Please note that all values here are machine-learned estimates of the indicated method's results, not actual calculations or measurements. Some random noise has been added.

The segregation energy (dopant energy at the best interface site minus that inside the semiconductor) that ML-predicted r2SCAN assigns to Al at a site normally held by Si located at the Si(001)/amorphous Zr0.7La0.3O1.85 boundary (remark: an idealized interface; a learned potential made the glass) is -1.3 eV.
Based on ML-predicted r2SCAN, the segregation energy (best interface site versus semiconductor bulk, negative values favour pile-up) for an interface between CuGa2 and Ge(110) containing a single C atom replacing Ge (remark: an idealized interface) is estimated at -0.42 eV.
The energy of segregation (dopant at the optimal interface site minus dopant in the semiconductor) for Zn substituting for Si placed at the TaNi2Ga-on-Si(110) interface (remark: an idealized interface), according to ML-predicted r2SCAN, is about -1.9 eV.
The segregation energy per atom (most stable interface position minus a position inside the semiconductor) for substitutional Si located at the Ge(110)/Mo3Si boundary (remark: an idealized interface), according to ML-predicted r2SCAN, is -0.03 eV.
Note that the ML-predicted r2SCAN bulk-to-interface segregation energy for Ga occupying one Si site at the interface between PdGa and Si(110) (remark: an idealized interface) is -0.9 eV.
For interstitial C at the interface of Si(001) with an overlayer of TiAl3 (remark: an idealized interface), the interfacial segregation energy expected from ML-predicted r2SCAN is about -2.2 eV.
The predicted best-site segregation energy (interface minus semiconductor interior) for interstitial C at an interface site in the TiNi2Ga/Si(001) stack (remark: an idealized interface), using ML-predicted r2SCAN, is -1.63 eV.
